Machine-learning estimates, not calculations

## h-BN, F interstitial complexed with N on the B site
estimated DFT-HSE06 results
Eb (Fermi energy at the conduction band edge, positive = bound): 0.72 eV

## α-quartz GeO2, Cd atom occupying a Ge lattice site complexed with a B atom occupying a Ge lattice site
ML-estimated DFT-HSE06 results
Eb ((B(Ge)-Cd(Ge))^{-} from B(Ge)^{-} + Cd(Ge)^{0}, positive = bound): 1.14 eV

## monoclinic O2Zr [P2_1/c], Y atom occupying a Zr lattice site complexed with a W atom occupying a Zr lattice site
ML-predicted DFT-HSE06 results
Eb (Fermi energy at the conduction band edge, positive = bound): -0.12 eV

## diamond cubic Si [Fd-3m], interstitial Cl next to interstitial Mn
ML-predicted DFT-HSE06 results
Eb (Fermi energy at the valence band edge, positive = bound): 0.13 eV

## beta-Ga2O3 [C2/m], Ti on Ga's site next to interstitial F
estimated DFT-HSE06 results
Eb ((Ti(Ga)-F(i))^{0} from Ti(Ga)^{+} + F(i)^{-}, positive = bound): 0.86 eV

## cubic diamond (C), O interstitial complexed with a native C interstitial
estimated DFT-HSE06 results
Eb (neutral defects, positive = bound): 3.45 eV

## 3C-SiC [F-43m], Pt on C's site next to interstitial Mn
surrogate DFT-HSE06 results
Eb (neutral defects, positive = bound): 2.03 eV

## β-Si3N4 [P63/m], Zn on Si's site next to a vacancy of Si
estimated DFT-HSE06 results
Eb ((Zn(Si)-V(Si))^{4-} from Zn(Si)^{2-} + V(Si)^{2-}, positive = bound): -1.23 eV